Every entry in this file is a machine-learned estimate of what the listed functional would return, not a calculated or measured result. Some random noise has been added.

Surrogate HSE06 predicts the interstitial trapping energy (energy before capture minus energy after, neutral charge states throughout) for the complex formed when the Cu_i defect joins the TeV cluster in diamond cubic Si (Fd-3m) to be 3.93 eV.
The surrogate HSE06 binding energy (positive if they attract) (between neutral defects) for the Zr-Co pair (Zr(Si)–Coᵢ) in zircon-type HfSiO₄ is 1.05 eV.
With surrogate r2SCAN, the relaxed adhesion energy (work per area to split the interface, minimized over which surface keeps the impurity) for TiN(001) on WC-terminated W2C(110) with 3.8 atoms of O per square nanometre trapped beneath the film (remark: not checked against measurements) is about 1.3 J/m².
If you need the binding energy (positive if they attract) (between neutral defects) for the Sb_{As}-V_{B} complex in cubic boron arsenide, surrogate HSE06 gives 1.27 eV.
Here the E_b for neutral pair from neutral constituents (positive means attraction) for Cr on Si's site next to interstitial Fe in zinc-blende SiGe (F-43m, an ordered alloy) is given by surrogate HSE06 as 2.2 eV.
The surrogate HSE06 data give the association energy (neutral defects, positive if bound) for a Mn interstitial defect complexed with substitutional Sb in diamond (C) as about 1.3 eV.
Question: For Ti(0001)/Ga-terminated Ti2GaC(0001) with Cr impurities at 5.3e14 cm⁻² between film and substrate (remark: this method has passed no lab check, and failed one on pairs that react), what is the relaxed separation energy per unit area in surrogate r2SCAN+rVV10? Answer: about 4.1 J/m².
For an interface between HfN (rock salt) and Si(100) containing Bi on a host lattice site (remark: an idealized interface), surrogate r2SCAN gives the segregation energy (negative when the best interface site is more stable than a site inside the semiconductor) as -0.05 eV.
If you need the pairing energy (positive = bound) for neutral pair from neutral constituents for W_Ge–Au_Ge in zinc-blende Si0.5Ge0.5 (F-43m, ordered alloy structure), surrogate HSE06 gives about 0.5 eV.
Result for interstitial N where MoN (rock salt) meets Si(100) (remark: an idealized interface), surrogate r2SCAN level, interface segregation energy: -1.2 eV.
